Machine-learning estimates, not calculations

- PtIn$_2$(110) [Fm$\bar{3}$m]/La(0001) [P6$_3$/mmc] junction: surrogate r2SCAN+rVV10 work per unit area to separate the interface into two free surfaces 2.46 J m-2
- LaN(100) [Fm$\bar{3}$m]/SrMoO$_4$(001) [I4$_1$/a] junction: surrogate r2SCAN+rVV10 work per unit area to separate the interface into two free surfaces 0.88 J m-2